# ML estimates for real and hypothetical materials

When NiTi3Te6 in R-3 is calculated with ML-DFT-r2SCAN (remark: without LO-TO splitting), the top optical phonon is 247 cm-1.
When orthorhombic MnCu23O24 in Pbcn is calculated with ML-r2SCAN+U (remark: without LO-TO splitting), the top optical phonon is 662 cm-1.
When orthorhombic LiB(OH)4 in Pmma is calculated with ML-DFT-r2SCAN (remark: without LO-TO splitting), the top optical phonon is 3775 cm-1.
We ran ML-DFT-r2SCAN on orthorhombic Ba2TeIrRuSO12 in P2_12_12_1 (remark: without LO-TO splitting) and found that its top optical phonon is 1003 cm-1.
We ran ML-DFT-r2SCAN on hexagonal Al2OSeF2 in P6_3/m (remark: without LO-TO splitting) and found that its top optical phonon is 865 cm-1.
When orthorhombic CaFe2SiO3N2 in P2_12_12_1 is calculated with ML-DFT-r2SCAN (remark: without LO-TO splitting), the top optical phonon is 1025 cm-1.
We ran ML-DFT-r2SCAN on K24Ca2TiSb6Se7 in Cc (remark: without LO-TO splitting) and found that its top optical phonon is 237 cm-1.
We ran ML-r2SCAN+rVV10 on monoclinic Cu2HgIn2Se5 in Cm (remark: without LO-TO splitting) and found that its top optical phonon is 226 cm-1.